Estimates, from a fitted model

For each compound: ML-estimated bulk modulus [GPa]; ML-estimated melting temperature [K]; ML-estimated linear thermal expansion coefficient [ppm/°C]
Y2Zr2O7 (yttrium zirconate) is 167, 2538, 9.1
NiMo0.8W0.2O4 is 142, 1521, 9.1
Hf2 Sn5 is 93, 1371, 13.3
Fe1 I2 O6 is 41.5, 821, 17.0
In5Pd13 is 153, 1497, 13.8
Al1 C4 La6 Si1 is 72, 1778, 8.7
P4 Si3 is 69, 1386, 6.2
VC1.94N0.06 is 212, 2300, 7.7
Bi1 Eu1 is 40.5, 1506, 16.2
Ta0.53BW0.47 is 338, 3174, 5.5
Bi2 Co1 Lu1 is 82, 1287, 13.7
Ti3Si0.81Ge0.19C2 is 180, 2484, 9.1
Co1 Ir2 O4 (#227) is 210, 1845, 6.1
SrTa3IF16 is 19.0, 633, 19.0
Eu1 S3 Ti1 is 67, 1516, 15.1
Ca5P3O12.4Cl0.6H0.3 is 89, 1799, 14.0